At the ML-r2SCAN+U level, VCr6Ni3P13O52 in R-3m shows an ω_p of 0.41 eV.